The following values are all machine-learning estimates of the named functional's results, rather than calculations or measurements. Some random noise has been added.

Based on surrogate HSE06, the pair binding strength (energy by which the neutral pair lies below its separate neutral constituents) for interstitial Sc with Zn occupying one Si site as its nearest neighbour in SiGe, ordered as zinc blende (the real alloy is random) is estimated at 2.7 eV.
The predicted interfacial dopant segregation energy for the Ta interstitial placed at the VIr3-on-Si(111) interface (remark: an idealized interface), using surrogate r2SCAN, is -2.38 eV.
When substitutional P on the Si site in the interfacial region of NbSi2/SiGe(001) (remark: an idealized interface) is treated with surrogate r2SCAN, the interface segregation energy is about -1.56 eV.
For the defect-pair binding energy (all species neutral, positive for attraction) for an extra N atom between lattice sites and Ta at an interstitial site on neighbouring sites in germanium, the surrogate HSE06 value is 2.40 eV.
The surrogate r2SCAN value of the relaxed separation energy per unit area for a layer of Re(0001) on a substrate of Hf-ended orthorhombic perovskite-type SrHfO3(010) with H at a coverage of 0.80 ML sandwiched between them (remark: not checked against measurements) is 0.36 J/m².
In the case of rutile-type IrO2(100) coated with Pt(001), with C at a dose of 8.3e14 cm^-2 at the boundary (remark: not checked against measurements), the relaxed adhesion energy (work per area to split the interface, minimized over which surface keeps the impurity) from surrogate r2SCAN is about 1.7 J/m2.
In the surrogate HSE06 description of a single O interstitial paired with C on the O sublattice at nearest-neighbour distance in HfO2 (Pca21), the pair binding energy (energy of the isolated neutral defects minus that of the neutral pair) is 3.3 eV.
Property: dopant segregation energy; system: an interstitial Mn atom at the boundary between SiGe(110) and a film of IrSi (remark: an idealized interface); surrogate r2SCAN value: about -1.8 eV.
